non-crystalline As–Sb–P–Te (29 at.% As, 42 at.% Sb, 11 at.% P and 18 at.% Te) was studied in ML-r2SCAN with HSE06's shift (remark: a learned potential made the glass; this method failed a lab check), where its estimated Tauc band gap equals 0.33 eV.
Within ML-r2SCAN with HSE06's shift, non-crystalline Hf-Zr-Y-O-N (cation ratio Hf:Zr:Y = 76:16:8, N/(N+O) = 0.47) (remark: a learned potential made the glass; this method failed a lab check) is found to have an estimated Tauc band gap of 3.20 eV.
Within ML-r2SCAN with HSE06's shift, non-crystalline As–Sb–P–Se (22 at.% As, 32 at.% Sb, 22 at.% P and 24 at.% Se) (remark: a learned potential made the glass; this method failed a lab check) is found to have an estimated Tauc band gap of 0.57 eV.
Within ML-r2SCAN with HSE06's shift, non-crystalline GaZnSiOx (Ga:Zn:Si = 56:29:15) (remark: a learned potential made the glass; this method failed a lab check) is found to have an estimated Tauc band gap of 3.38 eV.
Within ML-r2SCAN with HSE06's shift, non-crystalline Ga-Sn-In-O (cation ratio Ga:Sn:In = 58:24:18) (remark: a learned potential made the glass; this method failed a lab check) is found to have an estimated Tauc band gap of 2.64 eV.
Within ML-r2SCAN with HSE06's shift, non-crystalline SiCaNbBOx (Si:Ca:Nb:B = 52:22:17:9) (remark: a learned potential made the glass; this method failed a lab check) is found to have an estimated Tauc band gap of 4.80 eV.
non-crystalline SiScTaOx (Si:Sc:Ta = 48:32:20) was studied in ML-r2SCAN with HSE06's shift (remark: a learned potential made the glass; this method failed a lab check), where its estimated Tauc band gap equals 5.42 eV.
non-crystalline MgAlSiOx (Mg:Al:Si = 46:45:9) was studied in ML-r2SCAN with HSE06's shift (remark: a learned potential made the glass; this method failed a lab check), where its estimated Tauc band gap equals 5.02 eV.
Within ML-r2SCAN with HSE06's shift, non-crystalline silicon aluminum boron oxide (Al/(Si+Al+B) = 0.11, B/(Si+Al+B) = 0.11) (remark: a learned potential made the glass; this method failed a lab check) is found to have an estimated Tauc band gap of 7.54 eV.
non-crystalline lanthanum boron oxide (La₀.₈B₀.₂O₁.₅) was studied in ML-r2SCAN with HSE06's shift (remark: a learned potential made the glass; this method failed a lab check), where its estimated Tauc band gap equals 5.17 eV.
Within ML-r2SCAN with HSE06's shift, non-crystalline Hf-Si-O-N (cation ratio Hf:Si = 96:4, N/(N+O) = 0.63) (remark: a learned potential made the glass; this method failed a lab check) is found to have an estimated Tauc band gap of 3.05 eV.
amorphous Sb27As38S35 was studied in ML-r2SCAN with HSE06's shift (remark: a learned potential made the glass; this method failed a lab check), where its estimated Tauc band gap equals 1.06 eV.
non-crystalline La-Hf-Y-Si-O-N (cation ratio La:Hf:Y:Si = 34:28:23:15, N/(N+O) = 0.76) was studied in ML-r2SCAN with HSE06's shift (remark: a learned potential made the glass; this method failed a lab check), where its estimated Tauc band gap equals 2.96 eV.
non-crystalline Ge–As–Te (20 at.% Ge, 25 at.% As and 55 at.% Te) was studied in ML-r2SCAN with HSE06's shift (remark: a learned potential made the glass; this method failed a lab check), where its estimated Tauc band gap equals 0.65 eV.
non-crystalline tin zirconium oxide (Zr/(Sn+Zr) = 0.26) was studied in ML-r2SCAN with HSE06's shift (remark: a learned potential made the glass; this method failed a lab check), where its estimated Tauc band gap equals 3.06 eV.
non-crystalline Si-Zr-O-N (cation ratio Si:Zr = 84:16, N/(N+O) = 0.2) was studied in ML-r2SCAN with HSE06's shift (remark: a learned potential made the glass; this method failed a lab check), where its estimated Tauc band gap equals 4.52 eV.
non-crystalline BaAlTaOx (Ba:Al:Ta = 57:34:9) was studied in ML-r2SCAN with HSE06's shift (remark: a learned potential made the glass; this method failed a lab check), where its estimated Tauc band gap equals 4.83 eV.
Within ML-r2SCAN with HSE06's shift, non-crystalline Ge–Se–S (24 at.% Ge, 5 at.% Se and 71 at.% S) (remark: a learned potential made the glass; this method failed a lab check) is found to have an estimated Tauc band gap of 2.36 eV.
Within ML-r2SCAN with HSE06's shift, non-crystalline Ga–Ge–Si–Se (8 at.% Ga, 8 at.% Ge, 34 at.% Si and 50 at.% Se) (remark: a learned potential made the glass; this method failed a lab check) is found to have an estimated Tauc band gap of 1.77 eV.
non-crystalline MgLaOx (Mg:La = 73:27) was studied in ML-r2SCAN with HSE06's shift (remark: a learned potential made the glass; this method failed a lab check), where its estimated Tauc band gap equals 4.92 eV.
amorphous Si62B38 oxynitride with 59% N was studied in ML-r2SCAN with HSE06's shift (remark: a learned potential made the glass; this method failed a lab check), where its estimated Tauc band gap equals 4.82 eV.
non-crystalline Ga–Sb–Te (25 at.% Ga, 18 at.% Sb and 57 at.% Te) was studied in ML-r2SCAN with HSE06's shift (remark: a learned potential made the glass; this method failed a lab check), where its estimated Tauc band gap equals 0.85 eV.
Within ML-r2SCAN with HSE06's shift, amorphous Sb30Si35Te35 (remark: a learned potential made the glass; this method failed a lab check) is found to have an estimated Tauc band gap of 0.61 eV.
amorphous Si82Te14Co4 oxide was studied in ML-r2SCAN with HSE06's shift (remark: a learned potential made the glass; this method failed a lab check), where its estimated Tauc band gap equals 4.69 eV.
Within ML-r2SCAN with HSE06's shift, non-crystalline SiCaLaOx (Si:Ca:La = 40:37:23) (remark: a learned potential made the glass; this method failed a lab check) is found to have an estimated Tauc band gap of 6.10 eV.
non-crystalline TaSrHfOx (Ta:Sr:Hf = 57:32:11) was studied in ML-r2SCAN with HSE06's shift (remark: a learned potential made the glass; this method failed a lab check), where its estimated Tauc band gap equals 5.01 eV.
Within ML-r2SCAN with HSE06's shift, amorphous Ge38Mg28Te23Y11 oxide (remark: a learned potential made the glass; this method failed a lab check) is found to have an estimated Tauc band gap of 4.26 eV.
non-crystalline Hf–P–S (14 at.% Hf, 48 at.% P and 38 at.% S) was studied in ML-r2SCAN with HSE06's shift (remark: a learned potential made the glass; this method failed a lab check), where its estimated Tauc band gap equals 1.79 eV.
non-crystalline Ga–As–Se (22 at.% Ga, 44 at.% As and 34 at.% Se) was studied in ML-r2SCAN with HSE06's shift (remark: a learned potential made the glass; this method failed a lab check), where its estimated Tauc band gap equals 1.20 eV.
Within ML-r2SCAN with HSE06's shift, amorphous Ge31Se62Te7 (remark: a learned potential made the glass; this method failed a lab check) is found to have an estimated Tauc band gap of 1.45 eV.
non-crystalline Ge–As–Se (36 at.% Ge, 23 at.% As and 41 at.% Se) was studied in ML-r2SCAN with HSE06's shift (remark: a learned potential made the glass; this method failed a lab check), where its estimated Tauc band gap equals 0.96 eV.
Within ML-r2SCAN with HSE06's shift, non-crystalline ScLaTeOx (Sc:La:Te = 41:35:24) (remark: a learned potential made the glass; this method failed a lab check) is found to have an estimated Tauc band gap of 4.00 eV.